Calculated results with some random noise added

According to approximate hybrid DFT (HSE06), a substitutional Sn impurity at the Si site adjacent to a substitutional C impurity at the Si site in alpha-quartz silica in P3221, #154 (remark: the host may rearrange around C_Si–Sn_Si(-1); the host may rearrange around C_Si–Sn_Si(-2)) has a (2-/-) thermodynamic transition level above the valence band edge of 5.74 eV.

According to approximate hybrid DFT (HSE06), Be on Ga's site next to interstitial H in zinc-blende GaSb in F-43m (remark: at or just beyond a band edge in HSE06) has a (2-/0) thermodynamic transition level above the valence band edge of 0.56 eV.

At the approximate hybrid DFT (HSE06) level, a substitutional C impurity at the O site adjacent to a substitutional C impurity at the O site in hafnium oxide in Pca21, #29 (remark: C_O–C_O(+4) may not be converged; a level of C_O–C_O may be missing) shows a (2+/4+) thermodynamic transition level above the valence band edge of 2.36 eV.

At the approximate hybrid DFT (HSE06) level, C on S's site in 2H-MoS2 in P63/mmc shows an acceptor ionization energy (-/0) of 0.9 eV.